Surrogate-model predictions

estimated HSE06 gives Al on N's site next to Br on N's site in wurtzite AlN (space group P63mc) (remark: shallow levels aren't counted) a transition level ε(+2/+3) measured from the VBM of 2.1 eV. ML-HSE06 predicts that Ga on C's site next to a vacancy of C in C (space group Fd-3m) has a pair binding energy (($\mathrm{Ga_{C}}$-$\mathrm{V_{C}}$) (q = +1) formed from $\mathrm{Ga_{C}}$ (q = 0) + $\mathrm{V_{C}}$ (q = +1), isolated defects minus complex) of 7.43 eV. ML-HSE06 gives a substitutional lanthanum impurity at the silicon site next to a substitutional oxygen impurity at the nitrogen site in β-Si$_3$N$_4$ a pair binding energy (($\mathrm{La_{Si}}$-$\mathrm{O_{N}}$) (q = -4) formed from $\mathrm{La_{Si}}$ (q = -1) + $\mathrm{O_{N}}$ (q = -3), isolated defects minus complex) of -0.35 eV. surrogate HSE06 predicts that a vacancy of O next to interstitial Mn in hexagonal La2O3 (space group P-3m1) has a pair binding energy (neutral defects, isolated defects minus complex) of 0.7 eV. ML-HSE06 predicts that a substitutional strontium impurity at the cerium site next to an oxygen vacancy in fluorite CeO$_2$ has a pair binding energy (Fermi level in the middle of the gap, isolated defects minus complex) of 0.94 eV. ML-estimated HSE06 gives W on Hf's site next to Y on Hf's site in HfO2 (space group Pca21) a pair binding energy (($\mathrm{W_{Hf}}$-$\mathrm{Y_{Hf}}$) (q = +1) formed from $\mathrm{W_{Hf}}$ (q = +2) + $\mathrm{Y_{Hf}}$ (q = -1), isolated defects minus complex) of 0.48 eV. ML-estimated HSE06 predicts that a substitutional barium impurity at the indium site next to an oxygen vacancy in bixbyite In$_2$O$_3$ (space group Ia-3, no. 206) has a pair binding energy (Fermi level at the host's own trapped hole's level, isolated defects minus complex) of 0.51 eV. ML-estimated HSE06 predicts that Sc on Si's site next to interstitial Mn in 4H-SiC (space group P63mc) (remark: shallow levels aren't counted) has a transition level ε(+1/+2) measured from the VBM of 0.58 eV. ML-r²SCAN gives migration of the arsenic interstitial in LiTaO$_3$ (space group R3c, no. 161) (rhombohedral, q = +5) a migration barrier of 3.13 eV. estimated HSE06 gives a substitutional tantalum impurity at the indium site next to a substitutional yttrium impurity at the indium site in InP a pair binding energy (($\mathrm{Ta_{In}}$-$\mathrm{Y_{In}}$) (q = +1) formed from $\mathrm{Ta_{In}}$ (q = +1) + $\mathrm{Y_{In}}$ (q = 0), isolated defects minus complex) of 0.06 eV. ML-estimated HSE06 predicts that migration of the copper interstitial in ZnO (q = +2) has a migration barrier of 0.59 eV. ML-predicted HSE06 gives a substitutional tin impurity at the zirconium site next to a substitutional tantalum impurity at the zirconium site in monoclinic ZrO$_2$ a pair binding energy (($\mathrm{Sn_{Zr}}$-$\mathrm{Ta_{Zr}}$) (q = +1) formed from $\mathrm{Sn_{Zr}}$ (q = 0) + $\mathrm{Ta_{Zr}}$ (q = +1), isolated defects minus complex) of 0.09 eV. ML-HSE06 predicts that C on O's site next to interstitial F in anatase TiO2 (space group I41/amd) (remark: shallow levels aren't counted) has a transition level ε(-1/0) measured from the VBM of 3.38 eV. surrogate HSE06 predicts that a substitutional aluminum impurity at the germanium site next to a substitutional scandium impurity at the germanium site in hexagonal GeO$_2$ has a pair binding energy (($\mathrm{Al_{Ge}}$-$\mathrm{Sc_{Ge}}$) (q = 0) formed from $\mathrm{Al_{Ge}}$ (q = 0) + $\mathrm{Sc_{Ge}}$ (q = 0), isolated defects minus complex) of 0.91 eV. ML-predicted HSE06 predicts that a substitutional lanthanum impurity at the aluminum site next to a substitutional lithium impurity at the aluminum site in α-Al$_2$O$_3$ has a pair binding energy (($\mathrm{La_{Al}}$-$\mathrm{Li_{Al}}$) (q = +1) formed from $\mathrm{La_{Al}}$ (q = 0) + $\mathrm{Li_{Al}}$ (q = +1), isolated defects minus complex) of 1.62 eV. estimated HSE06 predicts that As on Si's site next to Si on O's site in α-quartz SiO2 (space group P3221) has a pair binding energy (Fermi level at the conduction band minimum, isolated defects minus complex) of 0.8 eV.